Au(001) on AlF3(01−12) (rhombohedral trifluoride structure) | ML-r2SCAN+rVV10 with HSE06 band edges | electron Schottky barrier 2.23 eV
titanium nitride (001) bonded to cubic perovskite-type potassium magnesium fluoride (110) | ML-r2SCAN+rVV10 with HSE06 band edges | electron Schottky barrier 1.99 eV
lithium (110) bonded to fluorite-type cadmium fluoride (110) | ML-r2SCAN+rVV10 with HSE06 band edges | electron Schottky barrier -0.15 eV
gold (001) bonded to orthorhombic perovskite-type lanthanum scandate (010) | ML-r2SCAN+rVV10 with HSE06 band edges | electron Schottky barrier 3.88 eV
gallium (010) bonded to matlockite-type lanthanum oxybromide (001) | ML-r2SCAN+rVV10 with HSE06 band edges | electron Schottky barrier 1.90 eV
palladium (111) bonded to alumina (0001) (corundum type) | ML-r2SCAN+rVV10 with HSE06 band edges | electron Schottky barrier 5.82 eV
thallium (0001) bonded to orthorhombic perovskite-type calcium stannate (001) | ML-r2SCAN+rVV10 with HSE06 band edges | electron Schottky barrier 0.73 eV
gold (001) bonded to TiO2-terminated cubic perovskite-type strontium titanate (001) | ML-r2SCAN+rVV10 with HSE06 band edges | electron Schottky barrier 0.68 eV
titanium aluminide (101) bonded to rock salt-type barium oxide (001) | ML-r2SCAN+rVV10 with HSE06 band edges | electron Schottky barrier 0.10 eV
Os(0001) on ScPO4(100) (zircon structure) | ML-r2SCAN+rVV10 with HSE06 band edges | electron Schottky barrier 2.40 eV
palladium (001) bonded to rock salt-type potassium chloride (110) | ML-r2SCAN+rVV10 with HSE06 band edges | electron Schottky barrier 2.85 eV
gallium (010) bonded to fluorite-type strontium fluoride (111) | ML-r2SCAN+rVV10 with HSE06 band edges | electron Schottky barrier 3.47 eV